Predictions of a model fitted to DFT for possibly hypothetical materials (not simulated directly)

Task: estimate the ML-r2SCAN result for the barium hafnium nickel phosphide Ba3Hf10Ni20P18 [Pnma].
Answer: bulk elastic modulus 153 GPa

Task: estimate the ML-r2SCAN result for K3CuO2 [I4132].
Answer: bulk elastic modulus 31.8 GPa

Q: What does ML-r2SCAN give for Zr3TiIn4Si6Se2 [P4/nmm]?
A: The bulk elastic modulus is 82 GPa.

Task: estimate the ML-r2SCAN+U result for the cesium manganese oxide Cs3Mn2O4 [P2_1/c].
Answer: bulk elastic modulus 36.8 GPa